Rb₂CsGaF₆ (Fm3̄m, no. 225) by ML-r2SCAN -> effective mass of electrons 0.49 m_0
C₂₂H₃₀N₄O₂ (P1̄, no. 2) by ML-r2SCAN+rVV10 -> effective mass of electrons 5.9 m_0
La₂H₂SSe (P3̄m1, no. 164) by ML-r2SCAN -> effective mass of electrons 0.51 m_0
Rb₂MnSe₂S (P1̄, no. 2) by ML-HSE06 -> effective mass of electrons 2.35 m_0
C₂H₁₈Nd₈O₈P₂ (P1̄, no. 2) by ML-r2SCAN+rVV10 -> effective mass of electrons 1.68 m_0
ZnIn₂Te₂F₄ (P4₂/mnm, no. 136) by ML-r2SCAN+rVV10, without spin-orbit coupling, over all directions -> effective mass of electrons 0.244 m_0
YbSbO₃ (R3̄, no. 148) by ML-r2SCAN -> effective mass of electrons 32 m_0
Mg₂Sc₂Te₅ (P6₃/mmc, no. 194) by ML-r2SCAN, without spin-orbit coupling, over all directions -> effective mass of electrons 0.69 m_0
Mg₂InIrO₆ (R3, no. 146) by ML-r2SCAN -> effective mass of electrons 5.0 m_0
Ca₃HfMg₃O₈ (Fm3̄m, no. 225) by ML-r2SCAN -> effective mass of electrons 0.52 m_0
Ca3Ni2V(P2O7)3 (P-1) by ML-r2SCAN -> effective mass of electrons 33 m_0
KSbO₃ (P2₁/m, no. 11) by ML-r2SCAN -> effective mass of electrons 0.46 m_0
Ba₂BiAlS₅ (Cmc2₁, no. 36) by ML-r2SCAN+rVV10 -> effective mass of electrons 0.63 m_0
Ba₃Sr₉As₄P₈ (I4₁/amd, no. 141) by ML-r2SCAN+rVV10 -> effective mass of electrons 1.05 m_0
Cs2RbPt2Br7 (C2/m) by ML-r2SCAN+rVV10 -> effective mass of electrons 0.90 m_0
Mg3V4Fe3As2O21 (C2/c) by ML-r2SCAN+U -> effective mass of electrons 10.5 m_0
RbErZnTe₃ (Cmcm, no. 63) by ML-r2SCAN+rVV10 -> effective mass of electrons 0.50 m_0
Ti₂VP₆S₂Br₂N₁₅ (P1, no. 1) by ML-r2SCAN+rVV10 -> effective mass of electrons 6.4 m_0
C₁₅H₃₀O₄ (P1, no. 1) by ML-r2SCAN+rVV10 -> effective mass of electrons 4.6 m_0
CdSn₂Cl₆ (C2/m, no. 12) by ML-r2SCAN+rVV10 -> effective mass of electrons 0.68 m_0
Ba₄SnTe₅ (I4/mmm, no. 139) by ML-r2SCAN+rVV10 -> effective mass of electrons 0.230 m_0
Ca₃MgSi₂ (Ibam, no. 72) by ML-r2SCAN -> effective mass of electrons 0.38 m_0
Ca₇Ag₁₆ZnTe₁₆ (P2/m, no. 10) by ML-r2SCAN, without spin-orbit coupling, over all directions -> effective mass of electrons 0.224 m_0
Li₃HfTiCrAg₂S₈ (Cm, no. 8) by ML-r2SCAN -> effective mass of electrons 1.54 m_0